Please note that all values here are machine-learned estimates of the indicated method's results, not actual calculations or measurements. Some random noise has been added.

ML-predicted HSE06 predicts the pair stabilization energy (energy saved by combining two neutral defects into a neutral complex) for a single C atom replacing Ge and substitutional Br on the Ge site on neighbouring sites in SiGe, ordered as zinc blende (the real alloy is random) to be about 0.5 eV.
The pairing energy (isolated neutral defects minus neutral pair, positive if bound) for a defect pair in silicon with one Zn atom in place of a host Si atom next to the Zn_Si substitutional defect, according to ML-predicted HSE06, is 1.25 eV.
Question: For interstitial F bound to a monovacancy with two Ge substituted in its first shell in Si, what is the sequential binding energy (energy with which the preformed neutral cluster holds one further neutral interstitial) in ML-predicted HSE06? Answer: 3.0 eV.
Based on ML-predicted HSE06, the neutral-state binding energy for a defect pair in Si (Fd-3m) with a single vanadium atom replacing Si next to the Pt_Si substitutional defect is estimated at 1.8 eV.
The ML-predicted HSE06 prediction for the complex binding energy (sum of the two neutral formation energies minus that of the neutral pair) of Ag occupying one Ge site paired with N on the Ge sublattice at nearest-neighbour distance in Ge (Fd-3m) is about 1.7 eV.
Applied to Si containing a single Pt interstitial attached to a vacancy whose nearest neighbours include three Mg (remark: all defects neutral), ML-predicted HSE06 gives the incremental interstitial binding energy as 2.53 eV.
When a vacant site bordered by two Zn and two Al in substitutional positions in Si (Fd-3m) (remark: all defects neutral) is treated with ML-predicted HSE06, the total binding energy is 5.6 eV.
Method: ML-predicted HSE06; property: sequential binding energy (energy with which the preformed neutral cluster holds one further neutral interstitial); structure: interstitial Hf trapped by the dopant-decorated vacancy C4V in germanium; value: about 6.5 eV.
Based on ML-predicted HSE06, the interstitial trapping energy (energy before capture minus energy after, neutral charge states throughout) for the complex formed when interstitial vanadium joins a vacancy whose nearest neighbours include three Sb in Si is estimated at 1.9 eV.
Based on ML-predicted HSE06, the incremental binding energy (separate cluster and interstitial minus the combined complex, all neutral) for the complex formed when an interstitial Nb atom joins the dopant-decorated vacancy SnV in germanium is estimated at 2.9 eV.
When the vacancy-dopant cluster Se2V in Si with a single S interstitial attached is treated with ML-predicted HSE06, the interstitial binding energy (relative to the existing neutral cluster and a distant neutral interstitial, positive if bound) is about 4.2 eV.
In the case of Ge (Fd-3m) containing an extra Ag atom between lattice sites attached to a single Bi2V defect (remark: all defects neutral), the interstitial trapping energy from ML-predicted HSE06 is 2.31 eV.
System: the 1NN complex of Li on the Ge sublattice with Be on the Si sublattice in SiGe, ordered as zinc blende (the real alloy is random); functional: ML-predicted HSE06; neutral-pair binding energy (positive when the pair is more stable than its separate neutral parts): 1.6 eV.
Applied to Cr at an interstitial site held at a single Sb3V defect in Ge (remark: all defects neutral), ML-predicted HSE06 gives the incremental interstitial binding energy as 2.37 eV.
ML-predicted HSE06 predicts the interstitial-to-cluster binding energy for an extra N atom between lattice sites held at the vacancy-centred S4V cluster in Ge (remark: all defects neutral) to be 1.6 eV.
The value we adopt for the ML-predicted HSE06 total binding energy (fully separated minus clustered, neutral charge states throughout) of a vacant site bordered by one Be and one B in substitutional positions in silicon is about 2.4 eV.
The table lists the ML-predicted HSE06 pair dissociation energy (energy needed to split the neutral pair into isolated neutral defects) for one Fe atom in an interstitial position and the Co interstitial side by side in SiGe, ordered as zinc blende (the real alloy is random) as about 0.7 eV.
